compound; symmetry; method; Poisson ratio
MnInBi2Pd12; Fm-3m; ML-r²SCAN; 0.36
In7Po10; R32; ML-r2SCAN+rVV10; 0.27
ErHg2In; Fm-3m; ML-r²SCAN; 0.38
Th5Zr5Ti2C12; R-3m; ML-r²SCAN; 0.24
ZrIr2Zn; P63/mmc; ML-r²SCAN; 0.35
Ba2CaGe2OS6; Pmc21; ML-r²SCAN; 0.28
Rh3MgBe2; Pm; ML-r²SCAN; 0.30
LaRh3Bi; Imma; ML-r²SCAN; 0.36